* tetragonal ZrTi8MnNi4 (space group P4/mmm): ML-DFT (r2SCAN) theoretical density 6.1 g/cm³
* tetragonal Y2Pt4CuNi3 (space group P-4m2): ML-DFT (r2SCAN) theoretical density 12 g/cm³
* orthorhombic Ca2Y8Ta4NbOs9 (space group Pmmm): ML-DFT (r2SCAN) theoretical density 11 g/cm³
* rhombohedral LiAsF6 (space group R-3): ML-DFT (r2SCAN) theoretical density 3.5 g/cm³